Machine-learning estimates, not calculations

## monoclinic ZrO2 (P21/c), first-neighbour pair formed by interstitial N and Be at an interstitial site
ML-HSE06 results
remark: shallow levels aren't counted
transition level below conduction band (+1/0): 2.07 eV